Estimates from a network trained on simulations

We ran ML-r²SCAN+rVV10 with HSE06 band edges on the cubic Cs2GeF6(111)/trigonal Se(10-10) heterointerface, fit 2 and found that its Ev(Cs2GeF6) - Ev(Se) is -4.49 eV.

We ran ML-r²SCAN+rVV10 with HSE06 band edges on the orthorhombic GeSe(001)/cubic Si(100) heterointerface, fit 4 and found that its Ev(GeSe) - Ev(Si) is 0.06 eV.

When the hexagonal InN(10-10)/cubic Ge(110) heterointerface, fit 3 is calculated with ML-r²SCAN+rVV10 with HSE06 band edges, the Ev(InN) - Ev(Ge) is -1.39 eV.

When the rhombohedral LaAlO3(11-20)/cubic ZnGa2O4(111) heterointerface is calculated with ML-r²SCAN+rVV10 with HSE06 band edges, the Ev(LaAlO3) - Ev(ZnGa2O4) is 0.24 eV.

We ran ML-r²SCAN+rVV10 with HSE06 band edges on the orthorhombic KO(110)/cubic C(110) heterointerface, fit 2 and found that its Ev(KO) - Ev(C) is 0.16 eV.

We ran ML-r²SCAN+rVV10 with HSE06 band edges on R-3m Sr2NI(0001) on F-43m BN(110) and found that its Ev(Sr2NI) - Ev(BN) is 1.56 eV.

When the rhombohedral RhF3(01-12)/cubic BaSnO3(100) heterointerface is calculated with ML-r²SCAN+rVV10 with HSE06 band edges, the Ev(RhF3) - Ev(BaSnO3) is -0.31 eV.

When the hexagonal AgCoO2(10-10)/tetragonal Mg2NF(001) heterointerface is calculated with ML-r²SCAN+rVV10 with HSE06 band edges, the Ev(AgCoO2) - Ev(Mg2NF) is -0.89 eV.